ML-HSE06+SOC gives In0.9375Ga0.0625As0.9375Sb0.0625/In0.6875Al0.3125As on InP(001) (remark: this method failed a lab check) a CBM of In0.6875Al0.3125As relative to In0.9375Ga0.0625As0.9375Sb0.0625 of 0.44 eV.

ML-HSE06+SOC gives In0.4375Ga0.5625As0.75Sb0.25/gallium arsenide on InP(001) (remark: this method failed a lab check) a CBM of GaAs relative to In0.4375Ga0.5625As0.75Sb0.25 of 0.12 eV.